Approximate values from a learned model for real and hypothetical materials:

When orthorhombic AgZn$_2$BS$_4$ (Pmn2$_1$, orthorhombic) is calculated with ML-r2SCAN+rVV10, the estimated VBM–CBM gap is 2.75 eV.
When monoclinic NdZnB$_5$O$_{10}$ (P2$_1$/c, monoclinic) is calculated with ML-r2SCAN meta-GGA, the rigidity modulus is 83 GPa.
When Zn3BeSe4 (P-43m) is calculated with ML-r2SCAN meta-GGA, the static k value is 9.2.
When CaPdO2 (P42/mmc) is calculated with ML-HSE06 hybrid DFT, the estimated VBM–CBM gap is 2.22 eV.